Estimates, from a fitted model

Columns: ML-estimated highest phonon frequency ω_max [cm⁻¹]; ML-estimated enthalpy of formation from the elements [eV/atom]
Tb$_{0.2}$Ho$_{0.8}$: 130 -0.08
K$_2$LiFe(CN)$_6$: 2100 -0.19
Ba0.86Sr0.14O: 280 -2.88
Li$_2$Mn$_3$SiSb$_2$O$_{11}$: 890 -2.20
Ca0.91Fe0.09O: 460 -3.09
BaAg$_2$P$_4$O$_{12}$: 1200 -2.31
Br$_7$CsNi$_3$: 270 -0.95
VAs2ClO7: 1000 -1.60
SrLa$_2$CoS$_5$: 370 -2.02
monoclinic Pr$_2$Al$_3$Ta$_6$ (space group C2/c): 340 -0.20
HfNCl$_{0.4}$Br$_{0.6}$: 670 -1.98
CrI$_{1.8}$Br$_{1.2}$: 270 -0.75
SnCl4: 400 -1.07
Mg$_2$As$_{0.41}$P$_{1.59}$O$_7$: 1200 -2.75
K$_2$NiN$_2$: 1100 -0.20
rhenium tetrafluoride: 720 -2.12
Hg0.98Cd0.02Te: 130 -0.17
CeSbSe$_3$: 200 -1.23
P$_2$Ag$_2$Pt: 410 -0.23
NiMoS$_2$N$_2$O$_{13}$: 1800 -1.16
As$_{1.6}$I$_{0.4}$O$_3$: 880 -1.25
CsMn$_2$I$_3$: 200 -0.93
PrMg3P3: 350 -1.06
tetragonal Rb$_2$La$_2$Zr$_3$O$_{10}$ (space group I4/mmm): 760 -3.48